# Approximate values from a learned model for real and hypothetical materials (not simulated directly)

## glassy Si0.51Ta0.49O1.146N0.733
ML-r2SCAN+rVV10 results
remark: a learned potential made the glass
formation energy: -2.18 eV/atom

## Ta3N5(110)/BaAu2P4(001) heterostructure
ML-r2SCAN+rVV10 with HSE06 band edges results
valence offset (film less substrate): -1.54 eV

## W4Co2C [Fd-3m]
ML-DFT (r2SCAN) results
remark: without LO-TO splitting
highest zone-center phonon frequency: 685 cm⁻¹

## Y6SbAs2P3 [C2/m, No. 12]
ML-DFT (r2SCAN) results
formation energy: -1.76 eV per atom

## DyAgTe2 [P-42_1m, No. 113]
ML-DFT (r2SCAN) results
electronic permittivity by r2SCAN: 9.9

## PbHfO3–Sr0.5Ca0.5SnO3 heterointerface, coherently strained to (001)-oriented PbHfO3
an ML model of a dielectric-dependent hybrid + SOC results
remark: this method failed a lab check
electron barrier from the first layer into the second: -0.72 eV

## U2Ru3Si5 [C2/c]
ML-DFT (r2SCAN) results
bulk modulus: 163 GPa

## Tl12PdPt17S45 [P2/m]
ML-r2SCAN+rVV10 results
mean electron effective mass: 0.78 electron masses

## Tl(10-10)/single-layer MoSSe (S side down) contact
ML-r2SCAN+rVV10 with HSE06 band edges results
remark: this method failed a lab check
electron barrier: 0.18 eV

## TiSi electrode on amorphous HfSiO4
ML-DFT (r2SCAN) results
remark: a learned potential made the glass
unrelaxed work of separation: 1.49 J/m²

## glassy Si0.51Y0.49O0.952N0.535
ML-hybrid DFT (HSE06) results
remark: a learned potential made the glass
predicted gap with tail states: 4.30 eV

## monolayer WSSe (S side down) on Fe(100)
ML-r2SCAN+rVV10 with HSE06 band edges results
remark: this method failed a lab check
electron barrier: 0.44 eV

## CsNaNdNbO5 [P4/nmm, No. 129]
ML-DFT (r2SCAN) results
hole mass: 2.23 m_e

## CeO2 [Fm-3m, No. 225], Tm replacing Ce (TmCe), defect formation energy minimized over growth conditions
ML-r2SCAN with HSE06 band edges results
remark: further charges may be stable
formation energy with Fermi level in mid gap: 0.76 eV

## glassy (Al2O3)0.527(ZrO2)0.473
ML-r2SCAN+rVV10 results
remark: a learned potential made the glass
Young's modulus: 150 GPa

## CsNa8Sr2F10 [P3m1]
ML-DFT (r2SCAN) results
plasma frequency: 2.09 eV

## BaSr6Er3Sn3Bi3O22 [P-1, No. 2]
ML-DFT (r2SCAN) results
bulk modulus: 131 GPa

## Ca(001) on NiGe(111) (MnP structure)
ML-r2SCAN+rVV10 results
remark: this method failed a lab check
work of separation: 2.20 J/m²

## Y-doped Ni at 700 K
ML-DFT (r2SCAN) results
free energy of segregation to grain boundaries: -1.68 eV

## Sc3GaB [Pm-3m, No. 221], (1 0 0) slab
ML-DFT (r2SCAN) results
surface energy: 1.20 J/m²

## Zn3MgO4 [Cmmm], (201) surface
ML-DFT (r2SCAN) results
ionization potential: 5.12 eV

## amorphous GaBN2/GaN heterojunction
ML-r2SCAN with hybrid band edges results
remark: a learned potential made the glass; this method failed a lab check
electron barrier: 1.43 eV

## Ca2SnGeO4 [C2/m, No. 12]
ML-DFT (r2SCAN) results
bulk modulus: 69 GPa

## Na2Tl(CO3)(PO4) [P-1]
ML-hybrid DFT (HSE06) results
predicted band gap: 3.34 eV